Estimated by a model fitted to DFT

estimated r2SCAN+rVV10 gives P42/n Nb3Si (110) on a Pm-3n W (110) substrate a work of separation of 5.71 J/m².
estimated r2SCAN+rVV10 predicts that Pnnm CuSe2 (010) on a R-3 MgTiO3 (01-12) substrate (remark: this method failed a lab check: work of separation) has a work of separation of 0.55 J/m².
estimated r2SCAN+rVV10 gives Pm-3m SrHg (100) on a Pnma Sb2S3 (100) substrate (remark: this method failed a lab check: work of separation) a work of separation of 1.85 J/m².
estimated r2SCAN+rVV10 predicts that Im-3m W(100) on Fm-3m ZrO2(111) (remark: this method failed a lab check: work of separation) has a work of separation of 2.68 J/m².
estimated r2SCAN+rVV10 predicts that P-3m1 Ta2C (10-10) on a Pnma CoB (110) substrate has a work of separation of 5.65 J/m².
estimated r2SCAN+rVV10 predicts that P42/mnm SnO2 (100) on a Fm-3m CdF2 (111) substrate has a work of separation of 1.63 J/m².
estimated r2SCAN+rVV10 gives V (110)/B-terminated W2B (001) (CuAl2 type) (remark: this method has passed no lab check, and failed one on pairs that react) a work of separation of 5.73 J/m².
estimated r2SCAN+rVV10 gives P63/mmc Hf (10-11) on a P-4m2 AlGaAs2 (001) [zincblende (100)] substrate (remark: this method failed a lab check: work of separation) a work of separation of 2.59 J/m².
estimated r2SCAN+rVV10 gives Imma BaAg2 (112) on a P21/m MoTe2 (001) substrate a work of separation of 0.97 J/m².
estimated r2SCAN+rVV10 predicts that Fm-3m LaSb (100) on a Pnma Mg2SiO4 (100) substrate (remark: this method failed a lab check: work of separation) has a work of separation of 1.04 J/m².
estimated r2SCAN+rVV10 gives P42/mnm IrO2(110) on R-3m CaCN2(01-12) (remark: this method failed a lab check: work of separation) a work of separation of 1.4 J/m².
estimated r2SCAN+rVV10 gives P-3m1 PtSe2(0001) on Fm-3m SnF3(111) (remark: this method failed a lab check: work of separation) a work of separation of 0.18 J/m².
estimated r2SCAN+rVV10 gives I-42d ZnSnAs2 (110) on a R-3m SrNiF6 (10-10) substrate a work of separation of 1.06 J/m².
estimated r2SCAN+rVV10 gives Pmn21 Ag3AsS4 (010) on a R-3m KLaO2 (0001) substrate a work of separation of 0.32 J/m².
estimated r2SCAN+rVV10 predicts that Ce(001) on HfSiO4(101) (zircon structure) (remark: this method failed a lab check: a work of adhesion's change between two substrates) has a work of separation of 1.92 J/m².
estimated r2SCAN+rVV10 predicts that Imma BaAg2 (011) on an I4/mcm Mo5Ge3 (101) substrate has a work of separation of 1.76 J/m².
estimated r2SCAN+rVV10 gives P63/mmc NiSb (0001) on a R3m ZrCl2 (0001) substrate (remark: this method failed a lab check: work of separation) a work of separation of 0.56 J/m².
estimated r2SCAN+rVV10 predicts that P63/mmc Cd(10-11) on P-62m Pd2Ge(11-21) has a work of separation of 2.08 J/m².
estimated r2SCAN+rVV10 predicts that I4/mcm Co2B (101) on a R-3m RbYS2 (10-11) substrate (remark: this method failed a lab check: work of separation) has a work of separation of 0.89 J/m².
estimated r2SCAN+rVV10 predicts that Fe(110) on BaO-ended BaZrO3(001) (cubic perovskite structure) (remark: this method failed a lab check: a work of adhesion's change between two substrates) has a work of separation of 1.16 J/m².
estimated r2SCAN+rVV10 gives Fd-3m LaPt2 (100) on a P4/mmm FePt (100) substrate a work of separation of 3.23 J/m².
estimated r2SCAN+rVV10 gives I41/amd Sn (100) on an I-42d CdGeAs2 (110) substrate (remark: this method failed a lab check: work of separation) a work of separation of 0.79 J/m².
estimated r2SCAN+rVV10 gives Cd (0001)/Li2O (111) (antifluorite type) (remark: this method failed a lab check: a work of adhesion's change between two substrates) a work of separation of 0.46 J/m².
estimated r2SCAN+rVV10 gives P4/nmm LaCuOS(001) on R-3 La4Ti3O12(10-14) a work of separation of 1.26 J/m².
estimated r2SCAN+rVV10 predicts that P4/mmm NbIr (101) on a Cm ScAl3N4 (010) [wurtzite (11-20)] substrate (remark: this method failed a lab check: work of separation) has a work of separation of 2.68 J/m².
estimated r2SCAN+rVV10 gives Ca (001)/NiSi2 (110) (fluorite type) (remark: this method has passed no lab check, and failed one on pairs that react) a work of separation of 2.19 J/m².
estimated r2SCAN+rVV10 predicts that P63mc BeO (11-20) on a F-43m YNiBi (110) substrate has a work of separation of 0.69 J/m².
estimated r2SCAN+rVV10 predicts that Ce (001)/ZrO2 (111) (baddeleyite structure) (remark: this method failed a lab check: a work of adhesion's change between two substrates) has a work of separation of 1.81 J/m².
estimated r2SCAN+rVV10 predicts that P63/mmc VP (10-10) on a P63/mmc ZrNi3 (0001) substrate has a work of separation of 3.48 J/m².
estimated r2SCAN+rVV10 predicts that R-3m PtTe (0001) on an I-42d CdSiAs2 (110) substrate (remark: this method failed a lab check: work of separation) has a work of separation of 0.33 J/m².
estimated r2SCAN+rVV10 gives Al (001)/W2C (101) (ζ-Fe2N type) (remark: this method has passed no lab check, and failed one on pairs that react) a work of separation of 3.69 J/m².
estimated r2SCAN+rVV10 gives Pnma Ru2Si (001) on a R-3m Ba2NF (10-14) substrate (remark: this method failed a lab check: work of separation) a work of separation of 2.2 J/m².